Estimated by a model fitted to DFT

crystal; functional; remark; work of separation [J/m²]
Fd-3m Pd13Te3(100) on P4/mmm FePt(001); ML-predicted r2SCAN+rVV10; -; 3.87
TiGa3 (112) on Gd2BiO2 (101); ML-predicted r2SCAN+rVV10; -; 1.47
Hf (0001) coating on YF3 (111); ML-predicted r2SCAN+rVV10; this method failed a lab check: a work of adhesion's change between two substrates; 1.3
CuTe (001) on OsAl2 (110); ML-predicted r2SCAN+rVV10; this method failed a lab check: work of separation; 1.41
TaNi3 (010) on Ni3P (100); ML-predicted r2SCAN+rVV10; -; 4.91
Rh (110) on BiPO4 (10-10); ML-predicted r2SCAN+rVV10; this method failed a lab check: work of separation; 1.29
Pt (001) coating on CeO2 (111); ML-predicted r2SCAN+rVV10; this method failed a lab check: a work of adhesion's change between two substrates; 1.54
P-3m1 CaMg2As2(10-11) on Pnma Sr2Sn(001); ML-predicted r2SCAN+rVV10; -; 0.75
TaRu (110) on TmAu (111); ML-predicted r2SCAN+rVV10; -; 3.25
cubic CdSe (110) on RbLuSe2 (0001); ML-predicted r2SCAN+rVV10; -; 0.26
SiS2 (100) on InGaO3 (0001); ML-predicted r2SCAN+rVV10; -; 0.19
Zr (0001) coating on NbO (110); ML-predicted r2SCAN+rVV10; this method has passed no lab check, and failed one on pairs that react; 3.75
MoSi2 (110) on La2O2Te (103); ML-predicted r2SCAN+rVV10; this method failed a lab check: work of separation; 1.35
PdSb2 (100) on rhombohedral CuAlO2 (01-12); ML-predicted r2SCAN+rVV10; this method failed a lab check: work of separation; 0.54
NbAs2 (20-1) on Tl2PtCl6 (100); ML-predicted r2SCAN+rVV10; this method failed a lab check: work of separation; 0.45
Fd-3m ScNi2(100) on Pm-3m CoGa(110); ML-predicted r2SCAN+rVV10; -; 3.51